Task: estimate the ML-r2SCAN+rVV10 result for Rb2CdSnSe4 (I-42m, no. 121).
Answer: hole mass 1.24 m_e

Q: What does ML-r2SCAN+rVV10 give for Li2La7CoPtBr20 (C2/m, no. 12)?
A: The hole mass is 9.5 m_e.

Task: estimate the ML-r2SCAN+rVV10 result for C13H8Br4O2 (P6_3/mmc, no. 194).
Answer: hole mass 5.7 m_e

Task: estimate the ML-r2SCAN+rVV10 result for SrBiBSe4 (C2/m, no. 12).
Answer: hole mass 0.64 m_e

Task: estimate the ML-r2SCAN+rVV10 result for Sn3S2I2 (Pbam, no. 55).
Answer: hole mass 0.61 m_e

Q: What does ML-r2SCAN+rVV10 give for H13C8N12O (P2_1, no. 4)?
A: The hole mass is 12.1 m_e.

Task: estimate the ML-r2SCAN result for K2SrP2O6 (Pm, no. 6).
Answer: hole mass 2.07 m_e

Task: estimate the ML-r2SCAN+rVV10 result for Cs2ThBr6 (Fm-3m, no. 225).
Answer: hole mass 1.81 m_e

Task: estimate the ML-r2SCAN+rVV10 result for Sc(PO3)2(OH)·3H2O (P-1, no. 2).
Answer: hole mass 11.3 m_e

Q: What does ML-r2SCAN+rVV10 give for InTaCl6 (P1, no. 1)?
A: The hole mass is 1.87 m_e.

Task: estimate the ML-r2SCAN+rVV10 result for Cd2AsF (Cmce).
Answer: hole mass 0.46 m_e

Task: estimate the ML-r2SCAN+rVV10 result for CsAgI2 (P4/nmm).
Answer: hole mass 1.28 m_e

Q: What does ML-r2SCAN+rVV10 give for Pb3As2S8 (R-3c, no. 167)?
A: The hole mass is 1.44 m_e.

Task: estimate the ML-r2SCAN result for Ag2PuO3 (C2/m).
Answer: hole mass 3.9 m_e

Task: estimate the ML-r2SCAN result for Ba3Ga2TiO8 (P4/nbm).
Answer: hole mass 2.20 m_e

Q: What does ML-r2SCAN+rVV10 give for FeSbS3 (Pnma, no. 62)?
A: The hole mass is 1.07 m_e.

Q: What does ML-r2SCAN+U give for Rb2WCl2F4 (C2/m, no. 12)?
A: The hole mass is 18.6 m_e.

Q: What does ML-r2SCAN+U give for CaPb2ZrO6 (R3, no. 146)?
A: The hole mass is 3.20 m_e.

Q: What does ML-r2SCAN+rVV10 give for K2LaP2S7 (C2, no. 5)?
A: The hole mass is 2.02 m_e.

Task: estimate the ML-r2SCAN result for RaGaAtO6 (P312, no. 149).
Answer: hole mass 5.4 m_e

Task: estimate the ML-r2SCAN+rVV10 result for Cs5BiO4F2 (Amm2, no. 38).
Answer: hole mass 6.1 m_e

Task: estimate the ML-r2SCAN+U result for Ba6Mn7Re3O19 (P-1, no. 2).
Answer: hole mass 7.1 m_e

Q: What does ML-r2SCAN+rVV10 give for C18H12O6Si (P-1, no. 2)?
A: The hole mass is 8.6 m_e.

Task: estimate the ML-r2SCAN+rVV10 result for LiScSeS (R3m).
Answer: hole mass 0.67 m_e

Task: estimate the ML-r2SCAN result for Cs2K2LiAlO4 (P2_1, no. 4).
Answer: hole mass 10.6 m_e

Task: estimate the ML-r2SCAN+rVV10 result for C6H4SBr2 (P2_1/c, no. 14).
Answer: hole mass 4.8 m_e

Q: What does ML-r2SCAN+U+rVV10 give for Ag2RbSe2Br7 (P-4, no. 81)?
A: The hole mass is 2.90 m_e.

Q: What does ML-r2SCAN give for Ag2ScF5 (Pnma, no. 62)?
A: The hole mass is 10.2 m_e.

Task: estimate the ML-r2SCAN+rVV10 result for Cd2TeO3 (P-1, no. 2).
Answer: hole mass 1.54 m_e

Q: What does ML-r2SCAN give for Sr15V2ZnCuO19 (P-1, no. 2)?
A: The hole mass is 21.6 m_e.

Q: What does ML-r2SCAN+rVV10 give for C14H13N3O8 (P-1, no. 2)?
A: The hole mass is 11.9 m_e.

Q: What does ML-r2SCAN, averaged at 300 K, over all directions give for CaSiN2 (calcium silicon nitride) (Im-3m, no. 229)?
A: The average effective mass of holes is 0.92 m_e.